# Learned estimates of DFT results

ML-r2SCAN gives Sc4Sr5Zr4 (I4/m) a highest plasma frequency of 2.07 eV.
ML-r2SCAN predicts that RhZnW2 (Pmm2) has a permittivity at 633 nm (ε1) of 3.8.